ML estimates for materials that may not exist

When CsPt$_{9}$AlGeAs$_{2}$ (space group #38) is calculated with ML-DFT (r2SCAN), the B$_{0}$ is 95 GPa.
When amorphous Ta45Si43B12 at 2.629 g/cm³ is calculated with ML-r2SCAN+rVV10 (remark: a learned potential made the glass), the tensile modulus is 219 GPa.